1. InTiSi2 [Amm2]: ML-DFT-r2SCAN spectral reflectance R(λ) at 550 nm 52.7 %